Formula  Symmetry  Case  Theory  Surface energy per unit area [J/m²]
RuSnSi2As5(010) surface  P21/c  -  ML-DFT (PBEsol)  0.8
strontium nitride iodide(10-14) surface  R-3m  -  ML-r2SCAN meta-GGA  0.4
Ba16Ag8Ga7AlO32(110) surface  I4/mmm  -  ML-r2SCAN meta-GGA  0.9
UMoO5(010) surface  Pcca  -  ML-r2SCAN+U  0.7
TmCrGe(010) surface  Cmcm  -  ML-r2SCAN meta-GGA  1.3
Fe4Co8Al3P(0001) surface  R-3m  -  ML-r2SCAN meta-GGA  2.6
CsScReNi4Ge2(112) surface  P4/mmm  -  ML-r2SCAN meta-GGA  0.8
Zr2As2Br  C2/m  (001) surface  ML-r2SCAN+rVV10  0.2
Hg2Ta2O7  P-1  (100) surface  ML-r2SCAN meta-GGA  0.6
MgZn3In2Cu2S8(1-21) surface  P-1  -  ML-r2SCAN+rVV10  0.7
Sc2In3Ga3S12(21-31) surface  P312  -  ML-r2SCAN meta-GGA  0.4
Y3RuSn3  C2/m  (20-3) surface  ML-r2SCAN meta-GGA  1.0
Nd2TeS2(111) surface  Cmc21  -  ML-r2SCAN+rVV10  0.7
LaAcAl2O6(001) surface  P4/mmm  -  ML-r2SCAN meta-GGA  1.7
HgZnSiSe4  I-4  (001) surface  ML-r2SCAN+rVV10  0.5
K2LiGdAs2O7  C2/m  (20-1) surface  ML-r2SCAN meta-GGA  0.4